Surrogate-model predictions

| Formula | Symmetry | System | Theory | Migration barrier [eV] |
|---|---|---|---|---|
| ZnSe | F-43m | Fe_i(+3), zinc-blende | estimated HSE06 | 0.85 |
| Y3Al5O12 | Ia-3d | migration of interstitial tungsten, garnet, charge +6 | ML-predicted r2SCAN | 2 |